ML estimates for possibly hypothetical materials.

Within ML-r²SCAN, MnMo6 [R-3m] is found to have a CIE 1976 lightness of 82.0.

monoclinic TbYCuSi$_2$Ru [No. 9] was studied in ML-r²SCAN, where its CIE 1976 lightness equals 74.3.

hexagonal HfTi$_6$Sn$_6$ [No. 191] was studied in ML-r²SCAN, where its CIE 1976 lightness equals 74.6.

Within ML-r²SCAN, YMgFe2 [P4/nmm] is found to have a CIE 1976 lightness of 78.6.

Within ML-r²SCAN, AcLa2Ag2 [Cmc21] is found to have a CIE 1976 lightness of 83.1.

monoclinic SrCaY₂Se₄ [P2/m] was studied in ML-r²SCAN, where its CIE 1976 lightness equals 40.4.

Within ML-r²SCAN, tetragonal B₁₈Tb₂Ti [P4/mmm] is found to have a CIE 1976 lightness of 54.7.

Within ML-r²SCAN, TaNb14Ho [P4/mmm] is found to have a CIE 1976 lightness of 79.1.

Within ML-r²SCAN, hexagonal ScZrB$_4$ [No. 191] is found to have a CIE 1976 lightness of 70.8.

Within ML-r²SCAN, orthorhombic ReLaAu$_4$ [No. 71] is found to have a CIE 1976 lightness of 77.5.

tetragonal Cr$_4$Mn$_5$ [No. 139] was studied in ML-r²SCAN, where its CIE 1976 lightness equals 69.4.

tetragonal LaNi$_2$P$_2$ [No. 139] was studied in ML-r²SCAN, where its CIE 1976 lightness equals 72.1.